Ca2Cu7SiPt2Au (F-43m)
functional: ML-r2SCAN+rVV10
minimum unscreened plasma energy over polarizations: 3.61 eV

Ir2W2Mn (I4/mmm)
functional: ML-r2SCAN meta-GGA
minimum unscreened plasma energy over polarizations: 3.21 eV

V3Au (Imma)
functional: ML-r2SCAN meta-GGA
minimum unscreened plasma energy over polarizations: 2.23 eV

V4WRu5 (P4/mmm)
functional: ML-r2SCAN meta-GGA
minimum unscreened plasma energy over polarizations: 3.27 eV

Sc2LaI2Sb4 (C2/m)
functional: ML-r2SCAN+rVV10
minimum unscreened plasma energy over polarizations: 0.60 eV

InGa4Fe2Pt2 (Pmmm)
functional: ML-r2SCAN meta-GGA
minimum unscreened plasma energy over polarizations: 2.71 eV

Pd4Sb3Ni (C2/m)
functional: ML-r2SCAN meta-GGA
minimum unscreened plasma energy over polarizations: 4.63 eV

Ti5Ir6Cu (Immm)
functional: ML-r2SCAN meta-GGA
minimum unscreened plasma energy over polarizations: 2.27 eV